A fitted model's guesses for real and hypothetical materials (not calculations)

| Compound | Symmetry | Functional | Δn(589 nm) |
|---|---|---|---|
| Rb3KMg2Sn2 | Pm | ML-r²SCAN shifted to the HSE06 gap | 1.28 |
| CdSe5ONH5Cl2 | #15 | ML-r²SCAN+rVV10 shifted to the HSE06 gap | 0.36 |
| Ge2S3 | Pnma | ML-r²SCAN+rVV10 shifted to the HSE06 gap | 0.39 |
| BaLi2La2Se2O3 | #147 | ML-r²SCAN shifted to the HSE06 gap | 0.061 |
| Cs15Ca3Cd2Hg10F45 | C222 | ML-r²SCAN shifted to the HSE06 gap | 0.0046 |
| NaBaLaF6 | #2 | ML-r²SCAN shifted to the HSE06 gap | 0.0119 |
| MgIn2Se4 | #111 | ML-r²SCAN+rVV10 shifted to the HSE06 gap | 0.044 |
| Ba3MgGe2O8 | #164 | ML-r²SCAN shifted to the HSE06 gap | 0.073 |
| Er6NiCl10 | #2 | ML-r²SCAN+rVV10 shifted to the HSE06 gap | 0.49 |
| Ba3TbInSe6 | #1 | ML-r²SCAN+rVV10 shifted to the HSE06 gap | 0.096 |
| KNaS2O7 | #2 | ML-r²SCAN shifted to the HSE06 gap | 0.0168 |
| Cs6NbTlAs4 | #62 | ML-r²SCAN+rVV10 shifted to the HSE06 gap | 0.64 |
| RhISe | Pmn21 | ML-r²SCAN shifted to the HSE06 gap | 1.25 |
| GaCrUO6 | #163 | ML-r²SCAN+U shifted to the HSE06 gap | 0.074 |
| Na2LaAcS4 | P2/m | ML-r²SCAN+rVV10 shifted to the HSE06 gap | 0.138 |
| C22H28Ca2Cl2Br4O6 | P-1 | ML-r²SCAN+rVV10 shifted to the HSE06 gap | 0.238 |
| LaRh3Se6 | #11 | ML-r²SCAN shifted to the HSE06 gap with spin–orbit coupling | 0.53 |
| CaTa2Si4O12 | #1 | ML-r²SCAN+U shifted to the HSE06 gap | 0.135 |
| AgTiO2F | #140 | ML-r²SCAN shifted to the HSE06 gap | 0.134 |
| Ca2OCl2 | #72 | ML-r²SCAN+rVV10 shifted to the HSE06 gap | 0.026 |
| K4Na6Gd3Ag5Bi2Br30 | C2 | ML-r²SCAN+rVV10 shifted to the HSE06 gap | 0.0154 |
| BaIn2O4 | #36 | ML-r²SCAN+U shifted to the HSE06 gap | 0.044 |
| KRb2F3 | #71 | ML-r²SCAN shifted to the HSE06 gap | 0.0010 |
| AgPdNbO4 | #40 | ML-r²SCAN shifted to the HSE06 gap | 0.209 |
| TiV3(PO4)6 | R3 | ML-r²SCAN shifted to the HSE06 gap | 0.094 |
| MgCr(TeO3)2 | #139 | ML-r²SCAN+U shifted to the HSE06 gap | 0.185 |
| K2BaSrCu2Cl8 | #11 | ML-r²SCAN+rVV10 shifted to the HSE06 gap | 0.036 |
| C2H3CuN4Br | #14 | ML-r²SCAN+rVV10 shifted to the HSE06 gap | 0.29 |
| B14H18Cl2I2N2 | #2 | ML-r²SCAN+rVV10 shifted to the HSE06 gap | 0.127 |
| PbTa7O19 | #5 | ML-r²SCAN shifted to the HSE06 gap | 0.27 |
| NaCoCeS3 | #63 | ML-r²SCAN shifted to the HSE06 gap | 0.94 |
| FrSr2InBr6 | #146 | ML-r²SCAN+rVV10 shifted to the HSE06 gap | 0.0160 |